{"compound": "a-Co38Ti38B24", "method": "ML-r²SCAN", "remark": "a learned potential made the glass", "dens. [g cm⁻³]": 6.32}
{"compound": "SrSc2Ga4", "space_group": "Immm", "system": "(100) surface", "method": "an ML model of the study of adsorption in HSE06+D4 (starting from r2SCAN's structures)", "HSE06+D4 adsorption energy of hydrogen [eV]": -0.91}
{"compound": "Ba6RhAg2Au", "space_group": "P21/c", "method": "ML-r²SCAN", "bare plasma frequency ω_pl [eV]": 1.62}
{"compound": "β-Al0.5In0.25Ga1.25O3/β-Al0.75Ga1.25O3 on β-AlIn0.25Ga0.75O3(−201)", "method": "an ML model of a dielectric-dependent hybrid+SOC", "remark": "this method failed a lab check", "hole barrier from β-Al0.5In0.25Ga1.25O3 into β-Al0.75Ga1.25O3 [eV]": 0.28}
{"compound": "In0.5625Ga0.4375As/In0.25Al0.75As0.4375Sb0.5625 on InP(001)", "method": "ML-HSE06+SOC", "remark": "this method failed a lab check", "electron barrier from In0.5625Ga0.4375As into In0.25Al0.75As0.4375Sb0.5625 [eV]": 1.00}
{"compound": "TaSn2", "space_group": "P6222", "method": "ML-r²SCAN", "mean linear CTE at 300 K [10⁻⁶/K]": 10.3}
{"compound": "BeAl2SiO6", "space_group": "Pnma", "method": "ML-r2SCAN+rVV10", "m_e* [m_0]": 0.45}
{"compound": "SrSnO3/K0.5Na0.5TaO3 heterostructure, coherently strained to (001)-oriented PbZr0.25Sn0.75O3", "method": "an ML model of a dielectric-dependent hybrid+SOC", "remark": "this method failed a lab check", "hole barrier from SrSnO3 into K0.5Na0.5TaO3 [eV]": -0.55}
{"compound": "Rb2SiSnTe2S2 (101)", "space_group": "P-1, No. 2", "method": "ML-r²SCAN", "E_vac − E_VBM [eV]": 4.43}
{"compound": "AgGaTe2 (101)/AgTcO4 (001) heterojunction", "method": "ML-r2SCAN+rVV10 with HSE06 band edges", "hole barrier from AgGaTe2 into AgTcO4 [eV]": 2.14}
{"compound": "iron aluminum carbide Fe21Al2C6", "space_group": "Fm-3m, No. 225", "system": "(110) surface plane", "method": "ML-r²SCAN", "surface energy [J/m^2]": 2.39}
{"compound": "PuNbTl2H2Br14", "space_group": "P-1, No. 2", "method": "ML-HSE", "estimated band gap [eV]": 1.41}